Machine-learning estimates, not calculations

When Ti2GaC(0001) grown on Ti3B4(001) is calculated with estimated r2SCAN+rVV10, the work of separation is 3.22 J/m².
We ran estimated r2SCAN+rVV10 on Ir3Si(001) grown on cobalt monosilicide (110) and found that its work of separation is 4.34 J/m².
When tetragonal barium titanate (100) grown on krypton difluoride (112) is calculated with estimated r2SCAN+rVV10, the work of separation is 1.01 J/m².
We ran estimated r2SCAN+rVV10 on aluminum phosphate (10-10) grown on rhombohedral gallium oxide (01-12) and found that its work of separation is 1.06 J/m².
We ran estimated r2SCAN+rVV10 on the MgB-ended aluminium diboride-structured magnesium diboride (10−14)/calcium(111) interface (remark: this method has passed no lab check, and failed one on pairs that react) and found that its work of separation is 1.98 J/m².
We ran estimated r2SCAN+rVV10 on niobium iron antimonide (110) grown on cesium hexachlorostannate (110) and found that its work of separation is 1.49 J/m².
We ran estimated r2SCAN+rVV10 on the Pb-ended tetragonal perovskite-structured lead titanate (100)/barium(110) interface (remark: this method failed a lab check: a work of adhesion's change between two substrates) and found that its work of separation is 0.88 J/m².
When LiPd(10-10) grown on titanium(0001) is calculated with estimated r2SCAN+rVV10, the work of separation is 4.2 J/m².
When F-43m YPtSb(110) on P-4m2 AlInAs2(100) [zincblende (110)] is calculated with estimated r2SCAN+rVV10, the work of separation is 1.26 J/m².
When Ti5Si4(100) grown on AgScSe2(10-10) is calculated with estimated r2SCAN+rVV10 (remark: this method failed a lab check: work of separation), the work of separation is 2.21 J/m².
We ran estimated r2SCAN+rVV10 on TiAlN2(001) [rock salt (100)] grown on potassium lanthanum sulfide (10-14) (remark: this method failed a lab check: work of separation) and found that its work of separation is 0.84 J/m².
We ran estimated r2SCAN+rVV10 on molybdenum(110) grown on zinc antimonate (100) (remark: this method failed a lab check: work of separation) and found that its work of separation is 3.97 J/m².